Machine-learning estimates for possibly hypothetical materials

When a (101) slab of H1 Ho2 Li1 O3 (Immm, #71) (from the bulk band edges) is calculated with ML-HSE06 (remark: 4f levels left out), the E_vac − E_VBM is 5.72 eV.